These calculated values have been blurred a little, so none is exact

crystal & space group & case & method & remark & result \\
\hline
4H-SiC & P63mc & Ga-on-Si substitution adjacent to one O atom in an interstitial position & approximate HSE06 & - & energy released by the reaction Ga_Si(-1) + O_i(0) → Ga_Si–O_i(-1) -0.34 eV \\
monoclinic HfO2 & - & nearest-neighbor pair of a N_i interstitial and an extra, interstitial H atom & approximate HSE06 & H_i–N_i can rearrange into a lower defect; N_i can rearrange into a lower defect & binding energy for all-neutral constituents 3.74 eV \\
CuAu-I ordered InGaAs2 & P-4m2 & In vacancy, an ordered alloy & approximate HSE06 & v_In can rearrange into a lower defect & -1/-2 level relative to the VBM 0.56 eV \\
zinc-blende GaP & - & Te-on-P substitution directly beside substitutional N on the P site & approximate HSE06 & the host may rearrange around N_P–Te_P(-1) & binding energy associated with N_P(0) + Te_P(+1) + 2 e⁻ → N_P–Te_P(-1) 0.71 eV \\
C & - & mobile interstitial Al [+1], diamond-cubic & approximate r2SCAN & - & activation energy for migration (in all three dimensions) 0.61 eV \\
ZrO2 & - & mobile interstitial Sb in charge state +5, monoclinic & approximate HSE06 & r2SCAN's barrier changed by -0.31 eV from the smaller supercell to the larger, so it may not be converged in the cell's size & migration barrier (along [1 0 1]) 2.25 eV \\
Ga2O3 & C2/m & Zr atom at an interstitial site with charge +4, β-phase & approximate r2SCAN & In r2SCAN a form with the displaced host atom further from the guest, or the host further rearranged, lies up to 0.2 eV below the lowest compact form & migration barrier (along [0 1 0]) 1 eV \\
germanium & - & F interstitial beside substitutional Al on the Ge sublattice & approximate HSE06 & - & binding energy for all-neutral constituents 1.59 eV \\
silicon & - & Al_Si-Si_i complex & approximate HSE06 & Al_Si–Si_i(+1) has rearranged away from the named sites & reaction energy gain for Al_Si(-1) + Si_i(+2) → Al_Si–Si_i(+1) 2.2 eV \\
bixbyite In2O3 & Ia-3 & missing In atom next to interstitial F & approximate HSE06 & v_In–F_i(0) can rearrange into a lower defect; the host may rearrange around v_In–F_i(0); v_In–F_i(-2) can rearrange into a lower defect; the host may rearrange around v_In–F_i(-2); v_In–F_i can rearrange into a lower defect & 0/-2 charge-state transition energy above the VBM 2.19 eV \\
orthorhombic Si2N2O & - & C at a site normally held by N and Al at a site normally held by Si on neighbouring sites & approximate HSE06 & - & energy released by the reaction Al_Si(-1) + C_N(0) → Al_Si–C_N(-1) -0.3 eV \\
zinc-blende InP & - & P_In substitution & approximate HSE06 & - & transition level below conduction band (+2/+1) -0.03 eV \\
hcp Co & - & Ta_Co with a neighbouring V_Co & approximate r2SCAN & - & long-range migration barrier (in all three dimensions) 1 eV \\
β-Si3N4 & P63/m & C_Si-O_N complex & approximate HSE06 & - & position of the +1/0 level above the VBM 3 eV \\
BAs & F-43m & Ge migration by the interstitial mechanism, zinc-blende, charge +2 & approximate r2SCAN & In r2SCAN a form with the displaced host atom further from the guest, or the host further rearranged, lies up to 0.7 eV below the lowest compact form & energy barrier for diffusion (excluding formation) (in all three dimensions) 1.55 eV \\
SiGe, ordered as zinc blende (the real alloy is random) & - & nearest-neighbour pair of substitutional P on the Si site and O at an interstitial site & approximate HSE06 & P_Si–O_i(+1) can rearrange into a lower defect; P_Si(+1) can rearrange into a lower defect & binding energy (positive if they attract) (Fermi level at the valence band's top) 0.22 eV \\
periclase (MgO) & - & complex of Al substituting for Mg and a vacancy on the Mg site & approximate HSE06 & - & binding energy of the +1 complex 0.32 eV \\
wurtzite GaN & P63mc & nearest-neighbor pair of a missing nitrogen atom and substitutional scandium on the gallium sublattice & approximate HSE06 & - & E(0/-1) − E_VBM 3.11 eV \\
SrTiO3 & I4/mcm & interstitial Zn diffusion, tetragonal, charge +2 & approximate HSE06 & - & diffusion barrier (in all three dimensions) 0.41 eV \\
GeO2 & - & mobile interstitial N carrying total charge -1, α-quartz & approximate HSE06 & - & rate-limiting migration barrier (in all three dimensions) 1.9 eV \\
2H-MoS2 & P63/mmc & W_Mo-H_i complex & approximate HSE06 & - & binding energy (attraction positive) for W_Mo(0) + H_i(-1) → W_Mo–H_i(-1) 0.17 eV \\
zinc-blende ZnSe & F-43m & vacant Se site paired with interstitial H & approximate HSE06 & at or just beyond a band edge in HSE06 & transition level for +3/+1 relative to the VBM 0.16 eV \\
wurtzite AlN & P63mc & one Ga atom in place of a host Al atom with Hf on the Al sublattice as its nearest neighbour & approximate HSE06 & - & transition level above valence band (+1/0) 4.54 eV \\
rock-salt TiC & - & Mn_Ti bound to a nearest-neighbour Ti vacancy & approximate r2SCAN & The search reached its limit of time before it had tried every likely hop, so a lower path is likelier than usual; The C atoms round a vacancy of Ti can bond to each other in many ways, of which a search meets only some & hopping barrier for long-range diffusion (in all three dimensions) 6.6 eV \\
crystalline InGaZnO4, with Ga and Zn ordered in rows & - & complex of Hf on the In site and a F interstitial & approximate HSE06 & Hf_In–F_i(+2) can rearrange into a lower defect; Hf_In–F_i can rearrange into a lower defect; F_i can rearrange into a lower defect & binding energy (positive if they attract) (Fermi level at the valence band's top) 0.21 eV \\
cuprite (Cu2O) & - & Na occupying one Cu site immediately neighbouring Zn substituting for Cu & approximate HSE06 & - & +1/0 level, VBM-referenced 1.42 eV \\
2H-WS2 & - & extra, interstitial H atom beside Mo in place of one W atom & approximate HSE06 & - & 0/-1 thermodynamic level (from VBM) 1.76 eV \\
BN & P63/mmc & Co migration by the interstitial mechanism, hexagonal, charge 0, unpaired electrons: 1 & approximate r2SCAN & - & diffusion barrier (within the (0 0 1) plane) 0.4 eV \\
HfSiO4 & I41/amd & Ti_Hf substitution beside F on the O site & approximate HSE06 & - & binding energy for E_F pinned at the valence band's top 0.05 eV \\
alpha-SnO & P4/nmm & Y occupying one Sn site in the first coordination shell of Na at a site normally held by Sn & approximate HSE06 & - & Fermi-level-dependent binding energy at the valence band's top 0.07 eV \\
alpha-Al2O3 & R-3c & complex of C substituting for Al and a V_Al vacancy & approximate HSE06 & v_Al can rearrange into a lower defect & binding energy for all-neutral constituents 4.97 eV \\
ZnO & - & mobile interstitial Mo in charge state +4, wurtzite, unpaired electrons: 2 & approximate r2SCAN & In r2SCAN a form with the displaced host atom further from the guest, or the host further rearranged, lies up to 0.8 eV below the lowest compact form & migration barrier (within the (0 0 1) plane) 1.08 eV \\